Approximate values from a learned model for possibly hypothetical materials (not first-principles results):

Calculations on rhombohedral Al9Ga3Fe3BiO24 (space group R-3m) with ML-DFT-HSE06 yield an electronic dipole polarizability of 41.0 Å³ per formula unit.
With ML-r2SCAN+rVV10 shifted to the HSE06 gap, we obtain for triclinic C11H13As5O6 (space group P-1) an Abbe's number of 25.9.
Calculations on monoclinic Mn3PdF8 (space group P2) with ML-r2SCAN+U and HSE06 yield an infrared intensity sum of 3085 km/mol.
Calculations on orthorhombic SrMg5Al6 (space group Cmmm) with ML-DFT-r2SCAN yield a Debye temperature (Θ_D) of 414 K.
With ML-DFT-r2SCAN, we obtain for tetragonal Bi2CuAl (space group P4/mmm) a universal anisotropy factor A_U of 2.79.
Calculations on Mg3NiRh2Ga3 (space group P-62m) with ML-DFT-r2SCAN yield a solar energy absorption of an opaque layer of 35.0 %.
With ML-DFT-r2SCAN, we obtain for monoclinic Na2Tl2MoSe4 (space group C2/m) a J_s of 0.017 T.
Calculations on monoclinic RhBi4Te (space group C2/c) with ML-r2SCAN+rVV10 yield an atomic volume of 30.0 A^3/atom.